Calculated results with some random noise added

SiGe, ordered as zinc blende (the real alloy is random), C_Si-Ga_Si pair | approximate HSE06 (remark: C_Si–Ga_Si(-1) can rearrange into a lower defect; C_Si(0) can rearrange into a lower defect) | binding energy evaluated at the conduction band's bottom 0.2 eV
wurtzite GaN [P63mc], tin replacing a gallium atom paired with a N_i interstitial | approximate HSE06 | binding energy (positive if they attract) (Sn_Ga(+1) + N_i(+1) → Sn_Ga–N_i(+2)) -0.92 eV